Estimates for ideal, clean interfaces

With estimated r²SCAN+rVV10, we obtain for a film of monoclinic ZrTe3(001) on tetragonal BaO2(001) (remark: this method failed a lab check: work of separation) a separation work of 0.4 J/m².
Calculations on a film of L12 VRh3(100) on hexagonal MgTe(11-20) with estimated r²SCAN+rVV10 (remark: this method failed a lab check: work of separation) yield a separation work of 2.1 J/m².
With estimated r²SCAN+rVV10, we obtain for a film of B2 HoHg(100) on cubic TmAu(100) a separation work of 3.3 J/m².
Calculations on a film of hexagonal La(0001) on hexagonal WC(11-20) with estimated r²SCAN+rVV10 yield a separation work of 3.3 J/m².
With estimated r²SCAN+rVV10, we obtain for a film of cubic ScAs(100) on orthorhombic perovskite KNbO3(100) (remark: this method failed a lab check: work of separation) a separation work of 0.5 J/m².
Calculations on a film of tetragonal Zr5Te4(100) on rhombohedral LaAlO3(11-20) with estimated r²SCAN+rVV10 (remark: this method failed a lab check: work of separation) yield a separation work of 0.7 J/m².
With estimated r²SCAN+rVV10, we obtain for Ru(0001) on a TaN-terminated tungsten carbide-type TaN(10−11) substrate (remark: this method has passed no lab check, and failed one on pairs that react) an ideal work of separation (W_sep) of 4.1 J/m².
With estimated r²SCAN+rVV10, we obtain for P63/mmc VP(10-10) on Fd-3m TiW(110) [bcc (110)] a separation work of 3.9 J/m².
With estimated r²SCAN+rVV10, we obtain for Pm-3m ScPt3(110) on P-3m1 CaI2(0001) (remark: this method failed a lab check: work of separation) a separation work of 0.7 J/m².
With estimated r²SCAN+rVV10, we obtain for a film of tetragonal Mo5Si3(110) on hexagonal TaSi2(10-10) a separation work of 3.9 J/m².
Calculations on a film of cubic InAs(110) on rhombohedral BaTiF6(01-12) with estimated r²SCAN+rVV10 yield a separation work of 0.3 J/m².
Calculations on a film of trigonal Pd3P2S8(0001) on trigonal La2O3(0001) with estimated r²SCAN+rVV10 yield a separation work of 0.4 J/m².
With estimated r²SCAN+rVV10, we obtain for a film of monoclinic Ni3Sn4(001) on chalcopyrite MgGeAs2(001) (remark: this method failed a lab check: work of separation) a separation work of 1.5 J/m².
With estimated r²SCAN+rVV10, we obtain for a film of WC-type ZrTe(10-11) on tetragonal CdZnTe2(112) [zincblende (110)] (remark: this method failed a lab check: work of separation) a separation work of 1.3 J/m².
With estimated r²SCAN+rVV10, we obtain for W(110) on YB6(111) (calcium hexaboride structure) (remark: this method has passed no lab check, and failed one on pairs that react) an ideal work of separation (W_sep) of 3.8 J/m².
With estimated r²SCAN+rVV10, we obtain for a film of hexagonal close-packed Lu(10-10) on body-centered cubic W(110) a separation work of 3.9 J/m².